A fitted model's guesses for materials that may not exist.

Task: estimate the ML-r2SCAN on a learned potential's paths result for vacancy-mediated nitrogen self-diffusion in orthorhombic La₅Ag₂N₂ [Ima2, no. 46] (path: the easiest).
Answer: Em 1.59 eV

Task: estimate the ML-r2SCAN on a learned potential's paths result for vacancy-mediated fluorine self-diffusion in tetragonal Ra₂Mn₂OSe₂F₂ [I4/mmm, no. 139] (ion charge: -1, path: the easiest).
Answer: Em 0.61 eV

Task: estimate the ML-r2SCAN+U on a learned potential's paths result for vacancy-mediated sodium self-diffusion in trigonal NaMnFeF₆ [P321, no. 150] (ion charge: 1, path: the easiest).
Answer: Em 0.50 eV

Task: estimate the ML-r2SCAN on a learned potential's paths result for C migration by the vacancy mechanism in Hf4Si2GeC [P21/m] (path: the easiest).
Answer: Em 3.36 eV

Q: What does ML-HSE06 on a learned potential's paths give for migration of the lutetium interstitial in orthorhombic Lu₄Pa₃TaO₁₆ [Pmn2₁, no. 31] (ion charge: 2, path: the easiest)?
A: The Em is 1.74 eV.

Q: What does ML-r2SCAN+rVV10 on a learned potential's paths give for migration of the oxygen interstitial in cubic Cd₃SnO [Pm3̄m, no. 221] (path: the easiest)?
A: The Em is 0.65 eV.

Task: estimate the ML-r2SCAN on a learned potential's paths result for migration of the silicon interstitial in orthorhombic Y₂AuSi₂ [Immm, no. 71] (path: the easiest).
Answer: Em 0.83 eV

Q: What does ML-r2SCAN+rVV10 on a learned potential's paths give for vacancy-mediated strontium self-diffusion in monoclinic Sr₅Ga₂Sn₂SbP₇ [P2₁/m, no. 11] (ion charge: 2, path: the easiest)?
A: The Em is 0.99 eV.

Task: estimate the ML-r2SCAN on a learned potential's paths result for vacancy-mediated gadolinium self-diffusion in rhombohedral Gd₆WO₁₂ [R3̄, no. 148] (ion charge: 3, path: the easiest).
Answer: Em 2.59 eV

Q: What does ML-r2SCAN on a learned potential's paths give for vacancy-mediated aluminum self-diffusion in orthorhombic CsCuAl₂S₄ [Ima2, no. 46] (ion charge: 1, path: the easiest)?
A: The Em is 1.14 eV.

Task: estimate the ML-r2SCAN on a learned potential's paths result for vacancy-mediated manganese self-diffusion in cubic NaMn₆Ga₈Co [Pm3̄n, no. 223] (path: the easiest).
Answer: Em 1.21 eV

Task: estimate the ML-r2SCAN on a learned potential's paths result for vacancy-mediated oxygen self-diffusion in orthorhombic AcYO₃ [Ibca, no. 73] (ion charge: -2, path: the easiest).
Answer: Em 0.74 eV

Task: estimate the ML-r2SCAN on a learned potential's paths result for As migration by the vacancy mechanism in Mn3PdAs [Pm-3m] (path: the easiest).
Answer: Em 0.95 eV

Q: What does ML-r2SCAN on a learned potential's paths give for migration of the lanthanum interstitial in cubic LaN [Fm3̄m, no. 225] (ion charge: 3, path: the easiest)?
A: The Em is 0.80 eV.

Task: estimate the ML-HSE06 on a learned potential's paths result for vacancy-mediated phosphorus self-diffusion in cubic Zn₄P₆N₁₂Te [I4̄3m, no. 217] (ion charge: 3, path: the easiest).
Answer: Em 2.77 eV

Task: estimate the ML-r2SCAN+rVV10 on a learned potential's paths result for migration of the germanium interstitial in monoclinic ordered Ge₀.₅Si₃.₅As₃ [C2/m, no. 12] (ion charge: 3, path: the easiest).
Answer: Em 0.58 eV